Predictions of a model fitted to DFT (not calculations).

compound, symmetry, case, functional, remark, "defect's deepest level, from the nearer band edge [eV]"
SiSe2, No. 72, substitutional zinc impurity at the silicon site, "ML-r²SCAN+rVV10, against HSE06's band edges", -, 1.12
Rb2BeSiO4, No. 216, substitutional barium impurity at the rubidium site, "ML-r²SCAN, against HSE06's band edges", -, 0.89
BaNd2In2O7, P42/mnm, interstitial Na, "ML-r²SCAN, against HSE06's band edges", 4f levels left out, 0.424
Cd4Te3Se, Pmm2, N on Se's site, "ML-r²SCAN+rVV10, against HSE06's band edges", -, 0.263
ordered In0.5Ga0.5Sb, No. 115, substitutional tin impurity at the antimony site, "ML-r²SCAN+rVV10, against HSE06's band edges", -, 0.079
SrMgCoN2, No. 12, iron interstitial defect, "ML-r²SCAN, against HSE06's band edges", -, 0.80
ordered In1.5Ga0.5O3, No. 141, substitutional zinc impurity at the indium site, "ML-r²SCAN, against HSE06's band edges", -, 1.27
KYCd2S4, No. 160, substitutional phosphorus impurity at the sulfur site, "ML-r²SCAN+rVV10, against HSE06's band edges", -, 1.00
CdSe, No. 154, substitutional lead impurity at the cadmium site, "ML-r²SCAN+rVV10, against HSE06's band edges", -, 0.311
Pr3VO7, P63, Ca on Pr's site, "ML-r²SCAN, against HSE06's band edges", 4f levels left out, 1.09
CaTiO3, No. 62, chlorine interstitial defect, "ML-r²SCAN, against HSE06's band edges", -, 1.73
BaGe4O9, No. 150, substitutional boron impurity at the germanium site, "ML-r²SCAN, against HSE06's band edges", -, 2.04